# Machine-learning estimates for possibly hypothetical materials

ML-r²SCAN+rVV10 run on amorphous Si0.36C0.26H0.38 (ρ = 2.045 g/cm³) (remark: a learned potential made the glass) finished: Young modulus = 99 GPa